Predictions of a model fitted to DFT for real and hypothetical materials.

ML-r²SCAN+rVV10 with HSE06 band edges run on silver indium ditelluride (space group I4̄2d), Fe_In center (remark: further charges may be stable) finished: transition level above valence band (0/-1) = 0.51 eV
ML-HSE06 run on V₂ZrCaO₈ (space group I4̄m2), P_O center (remark: further charges may be stable) finished: transition level above valence band (0/-1) = 3.10 eV
ML-HSE06 run on Cd₄Zn₂Sr₃As₆ (space group Pnma), V_Sr center (remark: further charges may be stable) finished: transition level above valence band (0/-1) = 0.02 eV
ML-r²SCAN with HSE06 band edges run on Be₂ZnSe₃ (space group Cc), N_Se center (remark: further charges may be stable) finished: transition level above valence band (0/-1) = 0.12 eV
ML-r²SCAN with HSE06 band edges run on Al₄ZnS₇ (space group Pmn2₁), V_S center (remark: further charges may be stable) finished: transition level above valence band (0/-1) = 3.52 eV
ML-r²SCAN with HSE06 band edges run on Cu2ZnGeSe4 (space group I-42m), N on Se's site (remark: further charges may be stable) finished: transition level above valence band (0/-1) = 0.06 eV
ML-r²SCAN with HSE06 band edges run on Ge₂SiO₆ (space group C2/c), vanadium on the Si site (remark: further charges may be stable) finished: transition level above valence band (0/-1) = 4.77 eV
ML-HSE06 run on Ca2ZrO4 (space group Pbam), Nb on Ca's site (remark: further charges may be stable) finished: transition level above valence band (0/-1) = 4.94 eV
ML-r²SCAN with HSE06 band edges run on calcium zirconium trioxide (space group Pnma), Li_Ca center (remark: further charges may be stable) finished: transition level above valence band (0/-1) = 0.98 eV
ML-HSE06 run on Be₃FeH₄ (space group P4̄3m), B_Fe center (remark: further charges may be stable) finished: transition level above valence band (0/-1) = 1.23 eV
ML-HSE06 run on Li2HfH2S4 (space group P21/c), Fe on Li's site (remark: further charges may be stable) finished: transition level above valence band (0/-1) = 2.93 eV
ML-HSE06 run on Ti₂Ba₃O₇ (space group Fmm2), Cl_O center (remark: further charges may be stable) finished: transition level above valence band (0/-1) = 4.03 eV